ML estimates for known or invented materials (not first-principles results).

According to ML-r2SCAN+rVV10 with HSE06 band edges, Co(0001) on top of berlinite-type GaPO4(01−12) has an electron Schottky barrier of 2.60 eV.